{"formula": "MgAu2In", "sg": "No. 194", "xc": "ML-DFT (r2SCAN)", "ħω_p [eV]": 6.6}
{"formula": "Hf4LaIn5", "sg": "P4/mmm", "xc": "ML-DFT (r2SCAN)", "ħω_p [eV]": 4.3}